Surrogate-model predictions

Al2O3 (C2/m), P migration by the interstitial mechanism, θ-phase, charge +1 | estimated HSE06 hybrid DFT | migration barrier 0.75 eV